HoAs(100) on top of cubic CdS(100) was studied in ML-r2SCAN+rVV10 with HSE06 band edges (remark: this method failed a lab check; 4f levels left out), where its n-SBH equals 0.56 eV.
Co4Sb2S3 in P-3m1 was studied in ML-HSE06 with spin-orbit coupling, where its estimated bandgap energy equals 0.00 eV.